Surrogate-model predictions

estimated HSE06 predicts that a nearest-neighbor pair of S in place of one C atom and N in place of one Si atom in beta-SiC (remark: shallow levels aren't counted) has a depth of the +2/+1 level below the CBM of 0.93 eV.

estimated HSE06 gives the Co interstitial directly beside one Sr atom in place of a host Hf atom in m-HfO2 (remark: shallow levels aren't counted) a depth of the -2/-3 level below the CBM of 0.24 eV.

ML-predicted HSE06 predicts that tungsten on the gallium site beside silicon in place of one gallium atom in zinc-blende GaAs (remark: shallow levels aren't counted) has a transition level below conduction band (+2/+1) of 0.6 eV.

estimated HSE06 gives Cd on Zr's site next to Sc on Zr's site in monoclinic ZrO2 (space group P21/c) (remark: shallow levels aren't counted) a -1/-3 transition level relative to the CBM (downward) of 3.69 eV.

ML-HSE06 predicts that the 1NN complex of Sr on the La sublattice with Mn on the La sublattice in hexagonal La2O3 (remark: shallow levels aren't counted) has a transition level below conduction band (-2/-3) of 1.21 eV.

surrogate HSE06 gives the Nb_Si-Y_Si pair in α-quartz SiO2 (remark: shallow levels aren't counted) a ε(-1/-2) measured down from the conduction band edge of 0.96 eV.